The following values are all machine-learning estimates of the named functional's results, rather than calculations or measurements. Some random noise has been added.

[ML-predicted hybrid DFT (HSE06)] The association energy for neutral defects (energy cost of separating the pair) for a complex of a vanadium dopant on a W site and a Zn interstitial defect in 2H-WSe₂ is 1.31 eV.
For the complex binding energy for neutral pair from neutral constituents (positive means attraction) for a substitutional Te impurity at the O site paired with a substitutional S impurity at the O site in cuprite (red copper oxide), the ML-predicted hybrid DFT (HSE06) value is -0.5 eV.
Using ML-predicted DFT (r2SCAN), we find that the dopant segregation energy (positive if the dopant prefers the semiconductor interior to every interface site) for one Ni atom in an interstitial position at the Ti<sub>2</sub>Cu<sub>3</sub>/Ge(100) interface (remark: an idealized interface) is -2.3 eV.
For the trap binding energy (last interstitial only, all species neutral, positive if trapped) for the Cl_i defect trapped by a vacancy whose nearest neighbours include four B in silicon-I, the ML-predicted hybrid DFT (HSE06) value is about 5.0 eV.
If ML-predicted hybrid DFT (HSE06) is used for the Cr-Li pair (CrSi–LiGe) in zinc-blende SiGe (an ordered alloy), the resulting binding energy E$_b$ (energy released on pairing) for neutral pair from neutral constituents is about 2.0 eV.
For Sb_N–Bᵢ in zinc-blende BN, the E_bind (positive = bound) for neutral defects expected from ML-predicted hybrid DFT (HSE06) is -0.52 eV.
For Ni(111)/RuO<sub>2</sub>(110) (rutile structure) with O at an areal density of 8.9 nm^-2 between film and substrate (remark: not checked against measurements), the relaxed separation work (lower of the values for leaving the impurity on the film or on the substrate) at the ML-predicted DFT (r2SCAN) level of theory is about 1.0 J/m2.
The value we adopt for the ML-predicted r2SCAN+rVV10 relaxed interfacial work of separation of TiO2-terminated SrTiO<sub>3</sub>(001) (cubic perovskite structure) coated with Au(111), with H at a dose of 1.3e15 cm^-2 at the boundary (remark: this method failed a lab check: a work of adhesion's change between two substrates) is 0.6 J/m2.
For As on O's site next to interstitial Cu in wurtzite ZnO (P63mc), the binding energy (positive if they attract) (between neutral defects) at the ML-predicted hybrid DFT (HSE06) level of theory is about 2.00 eV.
